crystal & symmetry & case & method & work function [eV] \\
\hline
Sc3Mg6Ag & P21/m & (001) surface & ML-DFT (r2SCAN) & 3.59 \\